# Surrogate-model predictions (not simulated directly)

Task: estimate the ML-r²SCAN result for Zr<sub>2</sub>Mo<sub>3</sub>Al (space group P6<sub>3</sub>/mmc, #194).
Answer: volume-normalized absorption cross section of a small nanosphere in water (400–700 nm) 11 μm²/μm³

Q: What does ML-r²SCAN give for LaCu<sub>3</sub>In<sub>2</sub> (space group Cmmm, #65)?
A: The volume-normalized absorption cross section of a small nanosphere in water (400–700 nm) is 19 μm²/μm³.

Q: What does ML-r²SCAN give for SrPdZn<sub>2</sub>Si (space group R-3m, #166)?
A: The volume-normalized absorption cross section of a small nanosphere in water (400–700 nm) is 21 μm²/μm³.

Q: What does ML-r²SCAN give for Sc2Ir5AlB2 (space group P4/mbm)?
A: The volume-normalized absorption cross section of a small nanosphere in water (400–700 nm) is 10 μm²/μm³.

Q: What does ML-r²SCAN give for CaLa<sub>2</sub>Pt<sub>2</sub> (space group P4/mbm, #127)?
A: The volume-normalized absorption cross section of a small nanosphere in water (400–700 nm) is 22 μm²/μm³.

Task: estimate the ML-r²SCAN result for LaYZr<sub>11</sub>In<sub>11</sub>Cu<sub>2</sub> (space group P4<sub>2</sub>/mmc, #131).
Answer: volume-normalized absorption cross section of a small nanosphere in water (400–700 nm) 15 μm²/μm³

Q: What does ML-r²SCAN give for W<sub>6</sub>Fe<sub>6</sub>Si (space group Fd-3m, #227)?
A: The volume-normalized absorption cross section of a small nanosphere in water (400–700 nm) is 10 μm²/μm³.

Q: What does ML-r²SCAN give for Ta4GeSi (space group P4/mcc)?
A: The volume-normalized absorption cross section of a small nanosphere in water (400–700 nm) is 11 μm²/μm³.

Task: estimate the ML-r²SCAN+rVV10 result for ordered ScSb<sub>0.25</sub>As<sub>0.75</sub> (space group Pmmm, #47).
Answer: volume-normalized absorption cross section of a small nanosphere in water (400–700 nm) 12 μm²/μm³

Q: What does ML-r²SCAN give for ordered Ti<sub>2</sub>Ga<sub>0.5</sub>Al<sub>0.5</sub> (space group P4/mmm, #123)?
A: The volume-normalized absorption cross section of a small nanosphere in water (400–700 nm) is 14 μm²/μm³.

Q: What does ML-r²SCAN give for KDy<sub>21</sub>Sc<sub>7</sub> (space group Pm, #6)?
A: The volume-normalized absorption cross section of a small nanosphere in water (400–700 nm) is 19 μm²/μm³.

Task: estimate the ML-r²SCAN result for Ti<sub>2</sub>PdPtNi<sub>2</sub>O<sub>2</sub> (space group P-4m2, #115).
Answer: volume-normalized absorption cross section of a small nanosphere in water (400–700 nm) 12 μm²/μm³

Q: What does ML-r²SCAN+rVV10 give for FeAl2Te (space group P4/nmm)?
A: The volume-normalized absorption cross section of a small nanosphere in water (400–700 nm) is 11 μm²/μm³.

Task: estimate the ML-r²SCAN result for Sc<sub>2</sub>PtMg<sub>2</sub>AuAl<sub>2</sub> (space group P-4m2, #115).
Answer: volume-normalized absorption cross section of a small nanosphere in water (400–700 nm) 19 μm²/μm³

Q: What does ML-r²SCAN give for ZnHfAu<sub>6</sub> (space group C2/m, #12)?
A: The volume-normalized absorption cross section of a small nanosphere in water (400–700 nm) is 17 μm²/μm³.

Task: estimate the ML-r²SCAN+rVV10 result for Y<sub>8</sub>AsHo<sub>4</sub>S<sub>3</sub> (space group R-3m, #166).
Answer: volume-normalized absorption cross section of a small nanosphere in water (400–700 nm) 24 μm²/μm³

Q: What does ML-r²SCAN give for BaLi<sub>4</sub>Ge<sub>2</sub> (space group Cmmm, #65)?
A: The volume-normalized absorption cross section of a small nanosphere in water (400–700 nm) is 17 μm²/μm³.

Task: estimate the ML-r²SCAN result for Ca<sub>2</sub>PdMg<sub>3</sub>Sn<sub>4</sub> (space group P-4m2, #115).
Answer: volume-normalized absorption cross section of a small nanosphere in water (400–700 nm) 15 μm²/μm³

Task: estimate the ML-r²SCAN result for Mg<sub>5</sub>CBi<sub>2</sub> (space group Pccm, #49).
Answer: volume-normalized absorption cross section of a small nanosphere in water (400–700 nm) 8.8 μm²/μm³

Task: estimate the ML-r²SCAN result for Ca<sub>2</sub>Ir<sub>2</sub>Ti (space group P4/m, #83).
Answer: volume-normalized absorption cross section of a small nanosphere in water (400–700 nm) 14 μm²/μm³

Task: estimate the ML-r²SCAN result for ScMgMo (space group P4/nmm, #129).
Answer: volume-normalized absorption cross section of a small nanosphere in water (400–700 nm) 14 μm²/μm³

Q: What does ML-r²SCAN give for ZrNb<sub>3</sub>Al<sub>4</sub>Ga<sub>10</sub>Rh<sub>12</sub> (space group Pm, #6)?
A: The volume-normalized absorption cross section of a small nanosphere in water (400–700 nm) is 13 μm²/μm³.

Q: What does ML-r²SCAN give for TiNi<sub>2</sub>Ge<sub>3</sub> (space group Pmc2<sub>1</sub>, #26)?
A: The volume-normalized absorption cross section of a small nanosphere in water (400–700 nm) is 11 μm²/μm³.

Task: estimate the ML-r²SCAN result for Nb<sub>5</sub>Fe<sub>2</sub> (space group P2<sub>1</sub>2<sub>1</sub>2, #18).
Answer: volume-normalized absorption cross section of a small nanosphere in water (400–700 nm) 11 μm²/μm³